ML-HSEsol, of the electrons alone, at long wavelengths predicts that Ca₂Si₂As₃P (C2) has a refractive index (RI) of 2.97. ML-DFT-HSE06 gives Sr₂In₂Cu₃Si₃O₁₄ (Pbcm) a refractive index (RI) of 1.82. ML-DFT-r2SCAN predicts that lithium trivanadate (LiV₃O₈) (P2₁/c) has a refractive index (RI) of 2.27. ML-DFT-HSE06 gives Ni3Sb4O6F6 (R3) a refractive index (RI) of 1.85. ML-r2SCAN0, of the electrons alone, at long wavelengths gives MgSi₄C₄O (P3m1) a refractive index (RI) of 2.33. ML-r2SCAN, of the electrons alone, at long wavelengths gives ammonium copper trifluoride (NH₄CuF₃) (P2₁/c) a refractive index (RI) of 1.648. ML-DFT-HSE06 predicts that Ba₄SrAl₂Sn₂N₈ (Pmn2₁) has a refractive index (RI) of 2.33. ML-DFT-HSE06 gives Sr₃AuRhO₆ (C2/c) a refractive index (RI) of 2.16.